Q: What does ML-r2SCAN + spin-orbit coupling give for monoclinic CuInSeS [#9]?
A: The CB spin splitting is 5.0 meV.

Q: What does ML-r2SCAN + spin-orbit coupling give for trigonal Ba₂SrAs₂ [#164]?
A: The CB spin splitting is 0.0 meV.

Q: What does ML-r2SCAN + spin-orbit coupling give for monoclinic Zn₃AsAt₂Br [#6]?
A: The CB spin splitting is 2.0 meV.

Q: What does ML-r2SCAN + spin-orbit coupling give for Ba2BiPO6 [Cmc21]?
A: The CB spin splitting is 24.1 meV.

Q: What does ML-r2SCAN + spin-orbit coupling give for monoclinic strontium magnesium niobate (Sr₃MgNb₂O₉) [#14]?
A: The CB spin splitting is 0.0 meV.

Task: estimate the ML-r2SCAN + spin-orbit coupling result for BaAgScF6 [P42nm].
Answer: CB spin splitting 0.0 meV

Task: estimate the ML-r2SCAN + spin-orbit coupling result for triclinic NaBi₅Te₈ [#2].
Answer: CB spin splitting 0.0 meV

Q: What does ML-r2SCAN + spin-orbit coupling give for Ra3SrNb2O9 [P-3m1]?
A: The CB spin splitting is 0.0 meV.

Task: estimate the ML-r2SCAN + spin-orbit coupling result for orthorhombic LaYTa₂Se₈ [#64].
Answer: CB spin splitting 0.0 meV

Task: estimate the ML-r2SCAN + spin-orbit coupling result for BaMgS2Se6 [R3].
Answer: CB spin splitting 6.8 meV

Task: estimate the ML-r2SCAN + spin-orbit coupling result for BaCd2Sb2 [P-3m1].
Answer: CB spin splitting 0.0 meV

Q: What does ML-r2SCAN + spin-orbit coupling give for trigonal BePdSeO₆ [#149]?
A: The CB spin splitting is 6.4 meV.